A fitted model's guesses:

| crystal | space group | case | method | remark | result |
|---|---|---|---|---|---|
| Ag(111)/YTaO4(010) (M′-fergusonite type) interface | - | - | ML-r²SCAN+rVV10 with HSE06 band edges | - | φ_Bn 1.19 eV |
| CrNb2S4Se8Ta3 | #215 | - | ML-r²SCAN+rVV10 | - | plasma energy 1.21 eV |
| AuCu deposited on InAlAs2(001) | - | - | ML-r2SCAN | - | interfacial energy per unit area (γ_int) 0.65 J/m^2 |
| OsO2 on AlGaN2(000-1) | - | - | ML-r2SCAN | - | interfacial energy per unit area (γ_int) -2.26 J/m^2 |
| cubic AlAs(100)/hexagonal Si3N4(10-10) | - | - | ML-r²SCAN+rVV10 | this method failed a lab check | work of separation 2.20 J/m^2 |
| Pb(001)/MoO2(010) (tugarinovite type) interface | - | - | ML-r²SCAN+rVV10 | this method failed a lab check | work of separation 0.52 J/m^2 |
| amorphous Sr0.69Si0.27Sc0.04O1.29 | - | - | ML-HSE06 | a learned potential made the glass | estimated bandgap energy with band tails included 4.64 eV |
| Ru2WZn | #225 | (110) face | ML-RPBE | - | E_ads(N) from RPBE -0.94 eV |
| amorphous Nb0.63Si0.32Bi0.05O2.29 | - | - | ML-r²SCAN+rVV10 | a learned potential made the glass | dens. 3.72 g/cm3 |
| FeNbO8Ti2 | #12 | (100) face | ML-r²SCAN+U | - | specific surface energy 0.76 J/m^2 |
| AcCd2 | #191 | - | ML-r2SCAN | - | bulk elastic modulus 44.9 GPa |
| TiN(001)/MgCO3(10−14) (calcite type) interface | - | - | ML-r²SCAN+rVV10 with HSE06 band edges | - | φ_Bn 1.39 eV |
| Au3PSr2 | #186 | (21-30) face | ML-r2SCAN | - | work function Φ 3.13 eV |
| PtN2S2 | C2/m | interstitial H | ML-DD-RSH-CAM | further charges may be stable | (+1/0) defect level above the top of the valence band 1.69 eV |
| amorphous Si0.67Hf0.33O2 | - | - | ML-r²SCAN with HSE06's shift | a learned potential made the glass; this method failed a lab check | estimated band gap energy by the Tauc method 6.22 eV |
| amorphous Si76Mg24 oxide | - | - | ML-HSE06 | a learned potential made the glass | estimated bandgap energy with band tails included 5.60 eV |
| Ca2In on 3C-SiC(001) | - | - | ML-r2SCAN | - | interfacial energy per unit area (γ_int) 1.48 J/m^2 |
| Ca4P4Si | #137 | S substitutional on P | ML-HSE06 | further charges may be stable | (+1/0) defect level above the top of the valence band 1.06 eV |
| GeMn2Se4 | #62 | - | ML-r2SCAN | - | bulk elastic modulus 50.4 GPa |
| B2HoN4Nd | #12 | - | ML-r2SCAN | - | hole effective mass 1.06 mₑ |
| Fr2UO2S2 | C2/m | N on O's site | ML-HSE06 | further charges may be stable | (0/-1) defect level above the top of the valence band 1.24 eV |
| Pt2ReW4 | #139 | - | ML-r2SCAN | - | heat of formation -0.08 eV per atom |
| wurtzite-stannite Cu2MgSiSe4(110) with a fcc Pt(111) overlayer | - | - | ML-r²SCAN+rVV10 with HSE06 band edges | this method failed a lab check | φ_Bn 1.25 eV |
| RuAl(110) on BeO(11−20) (wurtzite structure) | - | - | ML-r²SCAN+rVV10 | this method failed a lab check | work of separation 0.89 J/m^2 |
| ScPb2O6 | P-62m | - | ML-PBEsol | - | heat of formation -1.47 eV per atom |
| Co2Si2Y | #139 | (105) face | ML-r2SCAN | - | specific surface energy 1.97 J/m^2 |
| Ag2Ni8Pd | #139 | - | ML-r2SCAN | - | bulk elastic modulus 174 GPa |
| Cu4FO3 | #139 | - | ML-r2SCAN | - | estimated E_gap 0.00 eV |
| bilayer MnAs2Se4 | - | - | ML-r²SCAN+rVV10 | this method failed a lab check | work of separation 0.307 J/m^2 |
| Al2CoHgTe5 | P-4m2 | (112) surface | ML-r2SCAN | - | E_vac − E_VBM 5.34 eV |
| Sb8Zn3 | #166 | - | ML-r²SCAN+rVV10 | - | plasma energy 4.19 eV |
| zinc-blende ZnTe(110) on chalcopyrite CuBS2(110) | - | - | ML-r²SCAN+rVV10 with HSE06 band edges | - | valence band offset E_v(film) − E_v(substrate) 0.66 eV |